1. ZrRh₃Sn₂ in P6/mmm: ML-r²SCAN daylight through a 10 nm film 26 %
2. Hf₃GeCo in Cmcm: ML-r²SCAN daylight through a 10 nm film 26 %
3. Na₄La₂V₃Zn₄ in P4mm: ML-r²SCAN daylight through a 10 nm film 28 %
4. Ti₉Nb₄As₈C₈Se₃ in R3: ML-r²SCAN daylight through a 10 nm film 24 %
5. Sr₂Ag₄Si₃Sb in P4̄m2: ML-r²SCAN daylight through a 10 nm film 49 %
6. Ti₄MoGe in P4/mmm: ML-r²SCAN daylight through a 10 nm film 19 %
7. Ir₈La₂Sb in P4/mmm: ML-r²SCAN daylight through a 10 nm film 19 %
8. BaYAu₂Sb₂ in P3̄m1: ML-r²SCAN+rVV10 daylight through a 10 nm film 25 %
9. Y₂Rh₅Al in Pbam: ML-r²SCAN daylight through a 10 nm film 23 %
10. BaIr₄Bi₁₂ in Im3̄: ML-r²SCAN daylight through a 10 nm film 15 %
11. GaGe in Pnma: ML-r²SCAN daylight through a 10 nm film 11 %
12. Ti4GaCuIr in P-6m2: ML-r²SCAN daylight through a 10 nm film 23 %